Machine-learning estimates for materials that may not exist.

Q: What does ML-r2SCAN give for a (210) slab of La₆Gd₂O₁₁ (No. 5) (from the bulk band edges)?
A: The IP is 2.64 eV.

Q: What does ML-HSE06 give for the (100) surface of Au5SiO4 (Pnnm) (from the bulk band edges)?
A: The IP is 6.43 eV.

Q: What does ML-r2SCAN give for the (001) surface of Lu2SiO5 (C2/c) (from the bulk band edges)?
A: The IP is 5.78 eV.

Task: estimate the ML-HSE06 result for the (71-1) surface of Ga4CO8 (C2/m) (from the bulk band edges).
Answer: IP 9.18 eV

Task: estimate the ML-r2SCAN result for the (100) surface of ZnCN2 (I-42d) (from the bulk band edges).
Answer: IP 6.44 eV

Q: What does ML-HSE06 give for a (10-1) slab of X1-YSO (from the bulk band edges)?
A: The IP is 7.66 eV.

Task: estimate the ML-HSE06 result for the (10-1) surface of Ba8MgNi7F32 (P1) (from the bulk band edges).
Answer: IP 7.52 eV

Task: estimate the ML-HSE06 result for a (100) slab of Cd₂TiGeO₆ (No. 14) (from the bulk band edges).
Answer: IP 7.85 eV

Q: What does ML-HSE06 give for a (0001) slab of bismuth titanate (Bi₄Ti₃O₁₂) (No. 148) (from the bulk band edges)?
A: The IP is 5.89 eV.

Q: What does ML-r2SCAN give for a (103) slab of RbBaUSe₄ (No. 107) (from the bulk band edges)?
A: The IP is 4.92 eV.

Task: estimate the ML-r²SCAN+U result for a (100) slab of RbMnFe₄O₈ (No. 15) (from the bulk band edges).
Answer: IP 3.88 eV

Task: estimate the ML-r²SCAN+U result for a (12-32) slab of Ba₃YFeO₆ (No. 167) (from the bulk band edges).
Answer: IP 3.79 eV

Q: What does ML-r²SCAN+rVV10 give for a (010) slab of BaCaPb₄Br₆F₆ (No. 2) (from the bulk band edges)?
A: The IP is 7.11 eV.

Task: estimate the ML-HSE06 result for a (110) slab of K₄HfTe₄ (No. 137) (from the bulk band edges).
Answer: IP 4.76 eV

Q: What does ML-r2SCAN give for the (10-1) surface of BaSr2Sc6Ti3S18 (P1) (from the bulk band edges)?
A: The IP is 5.72 eV.

Q: What does ML-r2SCAN give for a (02-21) slab of Sr₆Ni₅O₁₅ (No. 150) (from the bulk band edges)?
A: The IP is 5.00 eV.

Task: estimate the ML-HSE06 result for a (110) slab of Sc₃InN₄ (No. 65) (from the bulk band edges).
Answer: IP 4.33 eV

Task: estimate the ML-r2SCAN result for a (112) slab of BaCuF₄ (No. 140) (from the bulk band edges).
Answer: IP 6.88 eV

Q: What does ML-r2SCAN give for the (110) surface of BeSiP2 (I-42d) (from the bulk band edges)?
A: The IP is 5.76 eV.

Q: What does ML-r²SCAN+rVV10 give for a (10-1) slab of tellurium disulfide (TeS₂) (No. 12) (from the bulk band edges)?
A: The IP is 5.42 eV.

Q: What does ML-r²SCAN+rVV10 give for a (010) slab of Y₄AlSbS₉ (No. 41) (from the bulk band edges)?
A: The IP is 6.37 eV.

Q: What does ML-r2SCAN give for the (20-3) surface of RaCoO3 (C2/m) (from the bulk band edges)?
A: The IP is 4.73 eV.

Q: What does ML-r²SCAN+rVV10 give for a (101) slab of GaSb₃S₆ (No. 11) (from the bulk band edges)?
A: The IP is 5.56 eV.

Q: What does ML-HSE06 give for a (100) slab of Mg₃CdSe₄ (No. 215) (from the bulk band edges)?
A: The IP is 6.66 eV.